Provenance: each value below was estimated by a machine-learned model emulating the named method, and none was calculated or measured. Some random noise has been added.

We consider the V3Ir/Si(100) heterointerface hosting substitutional B (remark: an idealized interface), for which the surrogate DFT (r2SCAN) segregation energy (final minus initial energy as the dopant leaves the semiconductor interior for the best interface site) is -0.7 eV.
The value we adopt for the surrogate DFT (r2SCAN) segregation energy (negative when the best interface site is more stable than a site inside the semiconductor) of S at an interstitial site at the plane of contact between HfIr3 and SiGe(110) (remark: an idealized interface) is about -2.35 eV.
The value we adopt for the surrogate DFT (r2SCAN) best-site segregation energy (interface minus semiconductor interior) of an interstitial Mo atom sitting between the Rh2Si (Co2Si type) film and the Si(111) surface (remark: an idealized interface) is -1.51 eV.
Modelling N on a host lattice site at the junction of Y2Au (relaxed from COD 2018284) and Si(100) (remark: an idealized interface) with surrogate DFT (r2SCAN), one finds that the interface segregation energy (lowest-energy interface site minus semiconductor bulk site) is -3.5 eV.
If you need the interface segregation energy for a single Sn atom replacing Si at an interface site in the Y/Si(111) stack (remark: an idealized interface), surrogate DFT (r2SCAN) gives -1.30 eV.
The entry for Te occupying one Ge site at the junction of NbGe2 and Ge(110) (remark: an idealized interface) records the surrogate DFT (r2SCAN) dopant segregation energy as about -2.4 eV.
